Li10MnO6 (Pnma) by ML-r²SCAN+U → elastic shear modulus 61 GPa
Mg2SiGeBi4 (R-3m) by ML-r2SCAN → incompressibility 47 GPa
Sr4As2O(001) (I4/mmm)/BP(110) (F-43m) by ML-r²SCAN+rVV10 (remark: this method failed a lab check) → work of interfacial separation 0.7 J/m^2
Mg14SnBi (P-42m) by ML-r2SCAN → intraband plasma frequency 5.2 eV